Surrogate-model predictions

1. hexagonal Ru(0001)/tetragonal Th₂N₂Te(101) junction: ML-r2SCAN+rVV10 (remark: this method failed a lab check: work of separation) work of separation 1.5 J/m²